# Learned estimates of DFT results for possibly hypothetical materials

When Na7CaAuC2O9 in P-1 is calculated with ML-r2SCAN, the gap slope with pressure is 24 meV/GPa.
When La3Sc2Ni3 in P3m1 is calculated with ML-r2SCAN, the size of the spin polarisation at Fermi level is 5 %.
When PtCo<sub>8</sub> in I4/mmm is calculated with ML-r2SCAN, the density is 11 g/cm³.
When AuFe<sub>3</sub>AlN<sub>4</sub> in R3m is calculated with ML-r2SCAN, the states at Fermi level is 0.26 per eV per atom.
We ran ML-r2SCAN on Lu2MnSn2 in C2/m and found that its states at Fermi level is 0.33 per eV per atom.
We ran ML-r2SCAN+rVV10 on tetragonal PrOBr (001)/tetragonal CdSiAs<sub>2</sub> (101) and found that its shortest distance across is 3.1 Å.
We ran ML-r2SCAN on IrGe<sub>2</sub> in Pnnm and found that its longitudinal sound speed is 4.8 km/s.
When RaAg2SnS4 in P2 is calculated with ML-r2SCAN, the r2SCAN gap without the coupling is 1.0 eV.
When Hf3Mg15Co12Ag4Pt3 in P4/mmm is calculated with ML-r2SCAN, the interband ε2 (1.5 eV) is 27.
We ran ML-r2SCAN on the (100) surface of Sr<sub>8</sub>LaCu<sub>2</sub>Si<sub>7</sub>Pd<sub>8</sub> in I-4 and found that its tensile surface stress averaged over directions is 0.6 N/m.
When Bi3GaMo2O12 in C2/c (at 300 K) is calculated with ML-r2SCAN, the median speed (heat carriers) is 1.9 km/s.
We ran ML-r2SCAN on LaSiB in P-6m2 and found that its interband ε2 (1 eV) is 34.
We ran ML-r2SCAN shifted to the HSE06 gap + SOC on TlNaSn2Cl6 in R3 and found that its refractive index at 589 nm (along c) is 2.1.
We ran ML-r2SCAN+rVV10 on Fd-3m PrMg2(100) on P63/mcm Zr5Al3C(0001) and found that its contact potential is -0.8 eV.
We ran ML-r2SCAN on Zr15In2Ge in P4/nmm (remark: probably metallic, and in good metals electrons carry most of the heat) and found that its minimum lattice thermal conductivity is 0.70 W/(m K).
When PdNi<sub>7</sub>Al<sub>4</sub>ThTm<sub>7</sub> in Immm is calculated with ML-r2SCAN, the states at Fermi level is 0.6 per eV per atom.
When Sn<sub>7</sub>Ba<sub>2</sub> in R-3m is calculated with ML-r2SCAN, the width of hyperbolic range is 0.00 eV.
When amorphous Ta<sub>2</sub>O<sub>5</sub>–HfO<sub>2</sub>–GeO<sub>2</sub> (33.3 mol% Ta<sub>2</sub>O<sub>5</sub>, 37.3 mol% HfO<sub>2</sub>, 29.3 mol% GeO<sub>2</sub>) is calculated with ML-r2SCAN+rVV10 (remark: a learned potential made the glass), the mean bond length is 1.97 Å.
We ran ML-r2SCAN on Zn<sub>3</sub>Ni<sub>2</sub>RhZr<sub>2</sub>Y in Amm2 and found that its interband ε2 (1 eV) is 36.
We ran ML-r2SCAN shifted to the HSE06 gap on MoInO<sub>4</sub>F in P-1 and found that its direct absorption at 589 nm is 0 per μm.
When C<sub>5</sub>H<sub>12</sub>AlN in Pm is calculated with ML-r2SCAN + SOC, the valence spin splitting is 0.0 meV.
We ran ML-r2SCAN on Ti<sub>4</sub>Zn<sub>2</sub>Mg<sub>3</sub> in C2/m and found that its elastic constant (C12) is 54 GPa.
We ran ML-r2SCAN on Ca2TePdRuO11 in P312, no. 149 (at T = 300 K) and found that its frequency below which heat is carried (90%) is 170 cm-1.
We ran ML-r2SCAN+rVV10 on amorphous MgO–ZrO<sub>2</sub> (51 mol% MgO, 49 mol% ZrO<sub>2</sub>) (remark: a learned potential made the glass) and found that its mean coordination of the cations is 5.6.